Estimates from a network trained on simulations for possibly hypothetical materials:

Calculations on Ca2TbFeGe2Ir (space group P4/nmm) with ML-r²SCAN yield a bulk modulus of 66 GPa.
Calculations on amorphous arsenic-antimony-selenium (4 at.% As, 31 at.% Sb and 65 at.% Se) with ML-r²SCAN (remark: a learned potential made the glass) yield a static relative permittivity of 24.7.
With ML-r²SCAN, we obtain for Mo as a dilute alloying solute in β-W a heat of solution with respect to the pure elemental solute of 0.04 eV.
Calculations on the Mg<sub>0.0625</sub>Cd<sub>0.125</sub>Zn<sub>0.8125</sub>O/Mg<sub>0.25</sub>Cd<sub>0.25</sub>Zn<sub>0.5</sub>O heterojunction, strained to ZnO (10−10) with ML-HSE06 with spin–orbit coupling (remark: this method failed a lab check) yield a valence band offset E<sub>v</sub>(Mg<sub>0.0625</sub>Cd<sub>0.125</sub>Zn<sub>0.8125</sub>O) − E<sub>v</sub>(Mg<sub>0.25</sub>Cd<sub>0.25</sub>Zn<sub>0.5</sub>O) of 0.16 eV.